Surrogate-model predictions

1. Sc(0001) on CaSnO3(001) (orthorhombic perovskite structure): ML-predicted r2SCAN+rVV10 (remark: this method failed a lab check: a work of adhesion's change between two substrates) work of interfacial separation per unit area 5.09 J/m2
2. rhombohedral RbYS2(10-11)/monoclinic As2Te3(001): ML-predicted r2SCAN+rVV10 interface separation energy 0.39 J/m2
3. Ba(110)/brookite-type TiO2(110): ML-predicted r2SCAN+rVV10 (remark: this method failed a lab check: a work of adhesion's change between two substrates) work of interfacial separation per unit area 1.99 J/m2
4. cubic Nb3Te(111)/rhombohedral Bi2Te2S(0001): ML-predicted r2SCAN+rVV10 (remark: this method failed a lab check: work of separation) interface separation energy 2.03 J/m2
5. Fddd Sc2Te3(001) on Pbam PbZrO3(100): ML-predicted r2SCAN+rVV10 interface separation energy 0.66 J/m2
6. P63/mmc Ti2AlC(0001) on P4/mmm FePd(001): ML-predicted r2SCAN+rVV10 interface separation energy 4.38 J/m2
7. cubic MgAu(100)/rhombohedral InF3(10-11): ML-predicted r2SCAN+rVV10 (remark: this method failed a lab check: work of separation) interface separation energy 2.38 J/m2
8. tetragonal BaNb7O9(001)/tetragonal Ca2ZnN2(001): ML-predicted r2SCAN+rVV10 (remark: this method failed a lab check: work of separation) interface separation energy 1.27 J/m2
9. tetragonal HfH2(101)/monoclinic BiSe2(100): ML-predicted r2SCAN+rVV10 (remark: this method failed a lab check: work of separation) interface separation energy 1.8 J/m2
10. I-4 ZnIn2Te4(100) on Fd-3m ZnRh2O4(100): ML-predicted r2SCAN+rVV10 interface separation energy 1.38 J/m2
11. Ca(111)/W-terminated WC(0001): ML-predicted r2SCAN+rVV10 (remark: this method has passed no lab check, and failed one on pairs that react) work of interfacial separation per unit area 2.27 J/m2
12. hexagonal RhTe(10-10)/orthorhombic Au2O3(110): ML-predicted r2SCAN+rVV10 (remark: this method failed a lab check: work of separation) interface separation energy 2.23 J/m2
13. hexagonal Pd2Si(11-21)/orthorhombic PbO(100): ML-predicted r2SCAN+rVV10 (remark: this method failed a lab check: work of separation) interface separation energy 0.67 J/m2
14. cubic HfN(100)/cubic AgSbF6(100): ML-predicted r2SCAN+rVV10 (remark: this method failed a lab check: work of separation) interface separation energy 4.37 J/m2
15. P21/c MoO2(010) on P63/mmc TiSe(10-10): ML-predicted r2SCAN+rVV10 interface separation energy 1.68 J/m2
16. TaN(11-20) [P-62m]/cubic Ir2P(100): ML-predicted r2SCAN+rVV10 interface separation energy 3.25 J/m2
17. P-6m2 TaN(11-20) on R-3 CaMgC2O6(21-34): ML-predicted r2SCAN+rVV10 (remark: this method failed a lab check: work of separation) interface separation energy 1.24 J/m2
18. TiN(001) on MgAl2O4(001) (spinel structure): ML-predicted r2SCAN+rVV10 (remark: this method failed a lab check: a work of adhesion's change between two substrates) work of interfacial separation per unit area 2.21 J/m2
19. trigonal PdTe2(0001)/cubic CuCl(110): ML-predicted r2SCAN+rVV10 (remark: this method failed a lab check: work of separation) interface separation energy 0.32 J/m2
20. Pnma IrGe(001) on Fm-3m YPo(100): ML-predicted r2SCAN+rVV10 interface separation energy 2.16 J/m2
21. trigonal Ti6O(10-10)/orthorhombic SrCaSn(100): ML-predicted r2SCAN+rVV10 (remark: this method failed a lab check: work of separation) interface separation energy 1.8 J/m2
22. monoclinic Co2Al9(101)/hexagonal Lu(0001): ML-predicted r2SCAN+rVV10 interface separation energy 3.37 J/m2
23. P42/mnm MoO2(101) on I4/mcm Ta2Si(112): ML-predicted r2SCAN+rVV10 interface separation energy 3.94 J/m2
24. orthorhombic RuSb2(110)/trigonal ZrS2(0001): ML-predicted r2SCAN+rVV10 interface separation energy 0.39 J/m2
25. tetragonal NdOCl(001)/cubic Cu3TaSe4(100): ML-predicted r2SCAN+rVV10 interface separation energy 0.53 J/m2
26. orthorhombic TiB(001)/cubic BaSnO3(110): ML-predicted r2SCAN+rVV10 (remark: this method failed a lab check: work of separation) interface separation energy 3.67 J/m2
27. cubic Co2MnSi(110)/rhombohedral TiNb3O6(10-11): ML-predicted r2SCAN+rVV10 (remark: this method failed a lab check: work of separation) interface separation energy 1.41 J/m2
28. orthorhombic Co2Si(101)/trigonal SrGeTeO6(11-22): ML-predicted r2SCAN+rVV10 (remark: this method failed a lab check: work of separation) interface separation energy 1.94 J/m2
29. tetragonal Ti5Se4(110)/TiSi2(001) [Fddd]: ML-predicted r2SCAN+rVV10 interface separation energy 1.65 J/m2
30. hexagonal Ti(0001)/cubic CsPbF3(100): ML-predicted r2SCAN+rVV10 (remark: this method failed a lab check: work of separation) interface separation energy 1.93 J/m2
31. cubic HoTl(100)/tetragonal SrNb4O6(001): ML-predicted r2SCAN+rVV10 interface separation energy 2.49 J/m2
32. hexagonal GaS(0001)/rhombohedral RbDyO2(0001): ML-predicted r2SCAN+rVV10 interface separation energy 0.22 J/m2